Source of all values: a machine-learned model estimating the named method's output, not calculations or measurements. Some random noise has been added.

The ML-r2SCAN data give the work of separation (relaxed separated slabs minus the joined interface, per unit area, with the impurity on its preferred side) for anti-CdI2-type Ta2C(01-11) coated with Nb(110), with B at an areal density of 10.3 nm^-2 at the boundary (remark: not checked against measurements) as 4.7 J/m².
For a single Fe interstitial at the junction of Pt2Ge and Si(001) (remark: an idealized interface), the ML-r2SCAN segregation energy is -1.66 eV.
With the ML-r2SCAN functional, the bulk-to-interface transfer energy (dopant energy at the best interface site minus that in the semiconductor) for one Na atom in an interstitial position at the boundary between Si(001) and a film of Sb (remark: an idealized interface) works out to -2.5 eV.
Our ML-HSE06 estimate of the overall cluster binding energy (all species neutral, positive when more stable than the fully separated parts) for a single Sb3BV defect in Ge is 4.6 eV.
Evaluating the interfacial dopant segregation energy for substitutional P on the Si site at the junction of HfRh and Si(001) (remark: an idealized interface) with ML-r2SCAN gives about -1.21 eV.
The short answer is that the ML-HSE06 binding energy (separated minus paired, all defects neutral) for the nearest-neighbour configuration of the Zr_Ga substitutional defect and interstitial Zn in wurtzite GaN is about 0.4 eV.
Note on a single S interstitial and Sb at a site normally held by Ge side by side in rutile GeO2 (remark: all defects neutral): defect-pair binding energy with ML-HSE06 is 1.64 eV.
Q: What is the ML-r2SCAN relaxed separation work (lower of the values for leaving the impurity on the film or on the substrate) for the CuPd(110)/rutile-type GeO2(110) stack with N impurities at 3.7e14 cm⁻² between the layers (remark: not checked against measurements)? A: 0.6 J/m2.
The ML-HSE06 result for the defect binding energy (pair and separate parts all uncharged, positive means bound) of one Ta atom in place of a host Si atom directly beside interstitial B in SiGe, ordered as zinc blende (the real alloy is random) is about 1.8 eV.
